Estimates, from a fitted model

For each compound: ML-estimated effective mass of electrons [m₀]; ML-estimated energy gap [eV]
In₀.₀₆Ga₀.₉₄P: 0.317 2.24
CsAl₂Br₇: 0.456 5.71
BaAs: 0.361 0.71
Al5AgS8: 0.54 3.33
PtBr₂: 1.03 1.87
Cd₂Si: 0.155 0.51
SnTe0.99Se1.01: 0.349 0.63
CdSiN2: 0.333 3.15
Sr₀.₉₇La₀.₀₃PbS₃: 0.476 1.51
NdInCoP₃: 0.59 0.47
Pb₀.₈Ba₀.₂S: 0.224 1.29
LaSBr: 1.35 3.67
ordered Ga₀.₇In₀.₃Sb: 0.0257 0.49
Tm₃Mn₃As₅: 0.69 0.49
LiIn₅S₈: 0.236 2.16
Sr₄Cs₆Te₆S: 0.429 3.14